Surrogate-model predictions

Crystal; Functional; Remark; Interfacial work of separation [J m-2]
Pa-3 PdSb2(100) on P-3m1 PtSe2(0001); ML-r²SCAN+rVV10; -; 0.42
Ge2ON2(110) (Cmc21)/SrCaSi(001) (Pnma) interface; ML-r²SCAN+rVV10; -; 2.67
NbPd3(001) (I4/mmm)/Ba2NF(10-14) (R-3m) interface; ML-r²SCAN+rVV10; this method failed a lab check: work of separation; 2.61
HfO2(001) (P42/nmc)/Ar(100) (Fm-3m) interface; ML-r²SCAN+rVV10; -; 0.21